Estimates for ideal, clean interfaces

At the ML-estimated r2SCAN+rVV10 level, CoGa(110) deposited on Cu₂SnS₃(010) (remark: this method failed a lab check: work of separation) shows a work of separation of 1.28 J/m².

At the ML-estimated r2SCAN+rVV10 level, the graphite-type C(0001)/NiAl(110) interface (remark: this method failed its lab check) shows a work of separation of 0.27 J/m².

At the ML-estimated r2SCAN+rVV10 level, LaH₂(111) deposited on Ca(110) shows a work of separation of 0.85 J/m².

At the ML-estimated r2SCAN+rVV10 level, LaCuO₃(10-14) deposited on MgF₂(100) (remark: this method failed a lab check: work of separation) shows a work of separation of 1.22 J/m².

At the ML-estimated r2SCAN+rVV10 level, Sr₃SnO(100) deposited on Cu₃Au(110) shows a work of separation of 2.08 J/m².

At the ML-estimated r2SCAN+rVV10 level, ScB₂(10-11) deposited on Cu₂CdSiS₄(010) (remark: this method failed a lab check: work of separation) shows a work of separation of 1.44 J/m².

At the ML-estimated r2SCAN+rVV10 level, the PtSi(210)/Pb(111) interface (remark: this method has passed no lab check, and failed one on pairs that react) shows a work of separation of 1.35 J/m².

At the ML-estimated r2SCAN+rVV10 level, the Sc-ended ScB₂(11−21)/CuPd(110) interface (remark: this method has passed no lab check, and failed one on pairs that react) shows a work of separation of 2.93 J/m².

At the ML-estimated r2SCAN+rVV10 level, the Ni₂Si(100)/Re(0001) interface (remark: this method has passed no lab check, and failed one on pairs that react) shows a work of separation of 4.44 J/m².

At the ML-estimated r2SCAN+rVV10 level, TiN(100) deposited on AgBr(110) (remark: this method failed a lab check: work of separation) shows a work of separation of 0.78 J/m².

According to ML-estimated r2SCAN+rVV10, Ta₂N(10-10) deposited on tetragonal MoO₂(100) has a work of separation of 3.39 J/m².

At the ML-estimated r2SCAN+rVV10 level, Cu₆Sn₅(100) deposited on MoC(10-11) shows a work of separation of 2.68 J/m².

At the ML-estimated r2SCAN+rVV10 level, BaPd(111) deposited on TbMg(100) shows a work of separation of 1.69 J/m².

At the ML-estimated r2SCAN+rVV10 level, HfSi(110) deposited on HfB₂(0001) shows a work of separation of 4.05 J/m².

According to ML-estimated r2SCAN+rVV10, Imm2 Cu2SnTe3(010) on P63mc GaN(10-10) (remark: this method failed a lab check: work of separation) has a work of separation of 0.59 J/m².

At the ML-estimated r2SCAN+rVV10 level, TiSi₂(001) [Fddd] deposited on RbHoSe₂(10-14) (remark: this method failed a lab check: work of separation) shows a work of separation of 0.85 J/m².